These calculated values have been blurred a little, so none is exact

Crystal; Case; Functional; Remark; Charge-state transition level (0/-) referenced to the VBM [eV]
monoclinic HfO₂; La_Hf–Ca_Hf pair; approximate HSE; "the host may rearrange around Ca_Hf–La_Hf(0); the host may rearrange around Ca_Hf–La_Hf(-1)"; 0.78